single-layer SnS<sub>2</sub> in contact with As(01-12) by ML-r2SCAN+rVV10 with HSE06 band edges (remark: this method failed a lab check) -> n-type barrier height 0.22 eV
GaSb<sub>0.375</sub>As<sub>0.625</sub>/Ga<sub>0.875</sub>In<sub>0.125</sub>Sb, strained to InP (001) by ML-HSE06+SOC (remark: this method failed a lab check) -> CBO (In<sub>0.125</sub>Ga<sub>0.875</sub>Sb − GaAs<sub>0.625</sub>Sb<sub>0.375</sub>) 0.40 eV